Task: estimate the ML-r2SCAN result for Hf5CoCu2P3 (I-42m).
Answer: intraband plasma frequency 2.2 eV

Q: What does ML-r2SCAN give for amorphous C49Si32B7H12 at 2.698 g/cm³ (remark: a learned potential made the glass)?
A: The static k value is 11.